Estimates, from a fitted model

The ML-estimated refractive index n of NaMg4Sb3, for what it's worth, is 3.5.